Machine-learning estimates, not calculations

ML-predicted HSE06 gives a nearest-neighbor pair of Sr at a Hf site and Ca in place of one Zr atom in HfZrO4 in Pc (an ordered alloy) a complex binding energy for total charge -2 of 0.56 eV.